# Output of a DFT surrogate (not simulated directly)

[ML-r2SCAN+rVV10 and HSE06] NpO2F2 (No. 166): static k value = 5.71